{"compound": "Pnma YAlO3(110) on Pnma LaYO3(001)", "method": "ML-r2SCAN+rVV10", "remark": "this method failed a lab check", "work of separation [J/m²]": 2.93}
{"compound": "tetragonal Zr2Si (101) on a tetragonal ZnGeP2 (110) substrate", "method": "ML-r2SCAN+rVV10", "remark": "this method failed a lab check", "work of separation [J/m²]": 2.42}
{"compound": "zinc-blende AgI (110) on a rhombohedral LaAlO3 (10-14) substrate", "method": "ML-r2SCAN+rVV10", "remark": "this method failed a lab check", "work of separation [J/m²]": 0.50}
{"compound": "hexagonal CuScO2 (10-10) on a cubic SrTiO3 (100) substrate", "method": "ML-r2SCAN+rVV10", "remark": "this method failed a lab check", "work of separation [J/m²]": 1.15}
{"compound": "cubic TiN (100) on an orthorhombic MgSiN2 (010) substrate", "method": "ML-r2SCAN+rVV10", "remark": "this method failed a lab check", "work of separation [J/m²]": 1.58}
{"compound": "P63/mmc Ti2AlC(0001) on P42/nmc HfO2(101), fit 2", "method": "ML-r2SCAN+rVV10", "remark": "this method failed a lab check", "work of separation [J/m²]": 2.58}
{"compound": "P63/mmc AuSn(10-11) on F-43m ZnS(110)", "method": "ML-r2SCAN+rVV10", "remark": "this method failed a lab check", "work of separation [J/m²]": 0.64}
{"compound": "face-centered cubic Pd (100) on a body-centered cubic W (100) substrate", "method": "ML-r2SCAN+rVV10", "remark": "this method failed a lab check", "work of separation [J/m²]": 5.44}
{"compound": "I41/amd NbBO4(100) on Pmn21 Ag3PS4(100)", "method": "ML-r2SCAN+rVV10", "remark": "this method failed a lab check", "work of separation [J/m²]": 0.50}
{"compound": "cubic AgBr (100) on a rhombohedral B6As (0001) substrate", "method": "ML-r2SCAN+rVV10", "remark": "this method failed a lab check", "work of separation [J/m²]": 1.61}
{"compound": "rhombohedral LaAlO3 (11-20) on a cubic ZnSe (110) substrate", "method": "ML-r2SCAN+rVV10", "remark": "this method failed a lab check", "work of separation [J/m²]": 1.06}
{"compound": "ε-Ni3N (0001) on a rhombohedral GeTe (11-20) substrate", "method": "ML-r2SCAN+rVV10", "remark": "this method failed a lab check", "work of separation [J/m²]": 2.43}